Estimates from a network trained on simulations for real and hypothetical materials (not first-principles results):

[ML-DFT (r2SCAN)] In₄ZnRh (C2/c): αs (opaque sample) = 31 %
[ML-r2SCAN+rVV10] Zn₂HgMgSe₄ (I4̄2m): Debye temperature θD = 219 K
[ML-DFT (r2SCAN)] GeSiAs2 (P2/m), at 300 K: four-phonon percentage of the total scattering rate of heat-carrying phonons = 8
[ML-DFT (r2SCAN)] PbKIO₆ (P6₃22): max. thickness-mode k² = 0.0 %
[ML-r2SCAN+rVV10 shifted to the HSE06 gap] HfGeF6 (P2/c): estimated onset energy in excess of the band gap Eg = 0.13 eV
[ML-r2SCAN+rVV10] HfLi₂Cs₂S₄ (P4₂/mcm): conduction-band effective mass parallel to the ab plane = 0.9 mₑ
[ML-hybrid DFT (HSE06)] Ga₂TlNaS₅ (R3): estimated energy gap including spin-orbit interaction = 1.9 eV
[ML-r2SCAN+rVV10] MnCa₂SrBa₄P₄Se₁₆ (Cmcm): spacing between the uppermost valence band and the next one of like spin = 0.01 eV